# Estimates from a network trained on simulations for possibly hypothetical materials (not calculations)

compound, method, result
rhombohedral B₁₃C₂(011̄5)/cubic CoAl(100), ML-r2SCAN+rVV10, Φ(B₁₃C₂) − Φ(CoAl) 0.75 eV
fcc Pt(100)/hexagonal TaSi₂(101̄1), ML-r2SCAN+rVV10, Φ(Pt) − Φ(TaSi₂) 1.13 eV